Neural-network predictions for real and hypothetical materials:

[ML-r2SCAN+U+rVV10] Mo1 Nb1 O4(110) surface (space group P-421m, no. 113): E_vac − E_VBM = 5.50 eV
[ML-r2SCAN+rVV10] As1 Cd1 Cs1 K3 P1(11-20) surface (space group R3m, no. 160): E_vac − E_VBM = 2.12 eV
[ML-r2SCAN+rVV10] potassium tungstate(001) surface (space group Pnma, no. 62): E_vac − E_VBM = 6.08 eV
[ML-r2SCAN+rVV10] Cl2 Hg3 Se2(100) surface (space group I213, no. 199): E_vac − E_VBM = 6.55 eV
[ML-DFT-r2SCAN] MnSb2S4 (space group R-3m), (01-15) surface: E_vac − E_VBM = 4.87 eV
[ML-r2SCAN+rVV10] potassium hexaiodotellurate(011) surface (space group P21/c, no. 14): E_vac − E_VBM = 6.16 eV
[ML-DFT-r2SCAN] Al1 Mg1 O4 V1(120) surface (space group Imma, no. 74): E_vac − E_VBM = 3.81 eV
[ML-DFT-r2SCAN] Ge2 Hg1 Na4 Se8 Zn1(0001) surface (space group R-3, no. 148): E_vac − E_VBM = 5.17 eV
[ML-DFT-r2SCAN] Fe1 Na2 S3(100) surface (space group P21, no. 4): E_vac − E_VBM = 4.59 eV
[ML-DFT-r2SCAN] Br2 Pb3 S2(001) surface (space group I41/amd, no. 141): E_vac − E_VBM = 5.69 eV
[ML-DFT-r2SCAN] Cl4 Mg3 S3(121) surface (space group Cm, no. 8): E_vac − E_VBM = 6.03 eV
[ML-DFT-r2SCAN] Cu2CaTiSe4 (space group I-42m), (103) surface: E_vac − E_VBM = 5.16 eV